A fitted model's guesses for materials that may not exist (not calculations).

At the ML-r²SCAN and r²SCAN+rVV10 level, monoclinic Cs₂Sn₂S₅ [C2/c] shows an electronic permittivity of 4.51.